Machine-learning estimates, not calculations

Diffusion of interstitial vanadium in monoclinic HfO<sub>2</sub> (P2<sub>1</sub>/c, #14) (2+ charge state) was studied in ML-HSE06 hybrid DFT, where its migration barrier equals 2.93 eV.
Within ML-predicted HSE06, the nearest-neighbour pair of interstitial C and a single P atom replacing Si in c-Si (remark: shallow levels aren't counted) is found to have an energy of the +1/0 transition above the valence band top of 0.57 eV.
La on Al's site next to interstitial Cu in α-Al2O3 was studied in ML-predicted HSE06, where its binding energy of the -1 complex equals 0.76 eV.
A nearest-neighbor pair of a Te_N substitution and B on the Al site in wurtzite AlN (P63mc) was studied in ML-predicted HSE06 (remark: shallow levels aren't counted), where its transition level below conduction band (0/-1) equals 0.35 eV.
The Al_Si-Cd_C complex in beta-SiC was studied in ML-estimated HSE06 (remark: shallow levels aren't counted), where its transition level above valence band (-1/-2) equals 1.98 eV.
Within surrogate HSE06, a complex of K at a site normally held by Ga and W substituting for Ga at nearest-neighbour separation in wurtzite GaN (remark: shallow levels aren't counted) is found to have an energy of the 0/-1 transition above the valence band top of 2.74 eV.
Within ML-HSE06, As on the Zn site next to substitutional Na on the Zn sublattice in B4 ZnO is found to have a binding energy (positive if they attract) (As_Zn(+1) + Na_Zn(-1) → As_Zn–Na_Zn(0)) of 0.68 eV.
Within ML-HSE06, As on Zr's site next to In on Zr's site in monoclinic ZrO2 is found to have a binding energy (positive if they attract) (Fermi level at mid-gap) of 0.42 eV.